| compound | symmetry | case | functional | remark | result |
|---|---|---|---|---|---|
| monoclinic Ra3Bi(PO4)3 (11-1) surface | Cc, No. 9 | - | ML-DFT (r2SCAN) | - | surface energy 0.6 J/m² |
| monoclinic Tb4Ti3O12 | Pc, No. 7 | - | ML-DFT (r2SCAN) | - | static dielectric constant 32 |
| orthorhombic ZnRu2O5 | Cmcm, No. 63 | - | ML-r2SCAN+U and HSE06 | - | electronic permittivity 7.0 |
| monoclinic ordered CaSnAs0.5P1.5 | C2, No. 5 | - | ML-r2SCAN and r2SCAN+rVV10 | - | electronic permittivity 8 |
| monoclinic Sc2VTe4 (001) surface | Cm, No. 8 | - | ML-DFT (r2SCAN) | - | ionization potential 4.8 eV |
| Rb2AgNbOF5 | I4mm | - | ML-hybrid DFT (HSE06) | - | estimated band gap 2.7 eV |
| hexagonal Cs3Ba2Ca4Tl6Cl21 | P6_3mc, No. 186 | - | ML-r2SCAN+rVV10 | - | hole mass 4 m_e |
| amorphous Ta0.7Ti0.3O2.35 on GaN | - | - | ML-r2SCAN with hybrid band edges | a learned potential made the glass; this method failed a lab check | electron barrier 1.0 eV |
| tetragonal LiHgI3 | I-4, No. 82 | - | ML-r2SCAN+rVV10 | - | estimated band gap 2.3 eV |
| Fm-3m TiN(100)/F-43m InP(110) interface | - | - | ML-r2SCAN+rVV10 | this method failed a lab check | work of separation 0.8 J/m² |
| tetragonal Zr4Ti4CoNiRu6 (001) surface | P-4, No. 81 | - | ML-DFT (r2SCAN) | - | surface energy 2.5 J/m² |
| melt-quenched amorphous (Nb2O5)0.481(TiO2)0.252(WO3)0.178(SiO2)0.089 | - | - | ML-r2SCAN with HSE06's shift | a learned potential made the glass; this method failed a lab check | estimated Tauc gap 4.1 eV |
| monoclinic BaMg2(AsO4)2 | P2_1/c, No. 14 | Ba vacancy (V_Ba), in the growth that favours it most | ML-r2SCAN with HSE06 band edges | further charges may be stable | formation energy with Fermi level in mid gap 2.2 eV |
| P-3m1 BaMg2Sb2(0001) on Pnma NiSi(001) | - | - | ML-r2SCAN+rVV10 | this method failed a lab check | work of separation 1.5 J/m² |
| In0.25Ga0.75As0.0625Sb0.9375/Al0.3125Ga0.6875Sb heterojunction, strained to GaSb (110) | - | - | ML-HSE06+SOC | this method failed a lab check | electron barrier from the first layer into the second 0.4 eV |
| YBi3Se6 | P21/m | Bi on Se's site | ML-hybrid DFT (HSE06) | further charges may be stable | transition level above valence band (0/-1) 0.3 eV |